- CaMg14Zr in P-6m2, (10-10) surface: ML-DFT-r2SCAN adsorption energy of F by r2SCAN -2.57 eV
- Sr3GaP3 in Pnma, (100) surface: ML-RPBE adsorption energy of Cl by RPBE -1.45 eV
- Ta2V3Co (0001) in R-3m: ML-DFT-r2SCAN adsorption energy of O by r2SCAN -2.83 eV
- HfNbV (101) in Imma: ML-BEEF-vdW, on RPBE's structures adsorption energy of H by BEEF-vdW -0.87 eV
- Zr2MnNb2Co2Ru5 (001) in C2/m: an ML model of the study of adsorption in HSE06 (starting from r²SCAN's structures) adsorption energy of H by HSE06 -1.01 eV
- Ba4GdPd3O12 in C2/m, (110) surface: an ML model of the study of adsorption in HSE06+D4 (starting from r²SCAN's structures) adsorption energy of H by HSE06+D4 -2.44 eV
- PdAgAuSn2 in P4/nmm, (113) surface: ML-DFT-r2SCAN adsorption energy of H2O by r2SCAN -0.41 eV
- SrMn4In8 (100) in I4/mmm: ML-RPBE adsorption energy of O by RPBE -0.57 eV
- LaCuSe2 (111) in P4/mmm: ML-RPBE adsorption energy of OH by RPBE 0.01 eV
- Zr2N2Te (11-20) in P63/mmc: ML-DFT-r2SCAN adsorption energy of Cl by r2SCAN -1.72 eV
- Rb2MgU2S6 in C2/m, (010) surface: ML-RPBE adsorption energy of H by RPBE 0.28 eV
- Al2GeO5 (011) in Cmcm: ML-RPBE adsorption energy of H by RPBE 0.47 eV
- YAsTe3 (11-1) in P21/m: an ML model of the study of adsorption in HSE06+D4 (starting from r²SCAN's structures) adsorption energy of OH by HSE06+D4 0.27 eV
- Mg6Zr2Cu3Ir2 (101) in Cc: an ML model of the study of adsorption in HSE06+D4 (starting from r²SCAN's structures) adsorption energy of O by HSE06+D4 -2.47 eV
- Bi3SeS2 (0001) in P-3m1: ML-RPBE adsorption energy of H by RPBE 0.98 eV
- ZrTi2Te4 (001) in C2/m: an ML model of the study of adsorption in HSE06+D4 (starting from r²SCAN's structures) adsorption energy of S by HSE06+D4 -1.49 eV
- Ga5As3Se3 (112) in Pmm2: an ML model of the study of adsorption in HSE06+D4 (starting from r²SCAN+rVV10's structures) adsorption energy of CO by HSE06+D4 -0.51 eV
- LaYGa4Pd3Pt3 (110) in Ima2: ML-RPBE adsorption energy of H by RPBE -0.32 eV
- SrPbMo2O8 (110) in I-4: ML-RPBE adsorption energy of H by RPBE 0.56 eV
- Cs3Zr2V12Sn10Pd4 (0001) in R-3m: ML-DFT-r2SCAN adsorption energy of H by r2SCAN 0.01 eV
- Sn3NiAl3 (11-2) in C2/m: an ML model of the study of adsorption in HSE06+D4 (starting from r²SCAN's structures) adsorption energy of O by HSE06+D4 -1.34 eV
- CuAu3Al2 (001) in Imma: ML-RPBE adsorption energy of H by RPBE 0.20 eV
- LaNiB2 (010) in Cmcm: an ML model of the study of adsorption in HSE06 (starting from r²SCAN's structures) adsorption energy of H by HSE06 -0.78 eV
- Ti2MnAl2V7 (11-1) in Cm: ML-RPBE adsorption energy of H by RPBE -0.90 eV